To the reader: each result here is what a machine-learned model estimates the named functional would give, not a calculation or measurement. Some random noise has been added.

With ML-predicted r2SCAN, the relaxed work of separation for a layer of Sr(111) on a substrate of Al-ended Ti2AlC(0001) (211 MAX structure) with 5.7e14 F atoms per square centimetre sandwiched between them (remark: not checked against measurements) is 0.9 J/m2.
ML-predicted r2SCAN puts the relaxed film-substrate work of separation for Cr(110)/sinoite-type Si2N2O(010) with P impurities at 5.8e14 cm⁻² between film and substrate (remark: not checked against measurements) at 1.0 J/m2.
This section concerns Au(111) on Pd-ended PdCoO2(0001) (delafossite structure) with an amount of S equivalent to 0.14 ML between them (remark: not checked against measurements), whose interfacial work of separation (both surfaces relaxed, impurity retained by the one that binds it more strongly) in ML-predicted r2SCAN is 1.44 J/m².
The ML-predicted r2SCAN number for the impurity-modified work of separation of the Sb(0001)-on-Mo-ended A15-type Mo3Si(001) interface carrying 8.4 atoms/nm² of F (remark: not checked against measurements) is 0.13 J/m².
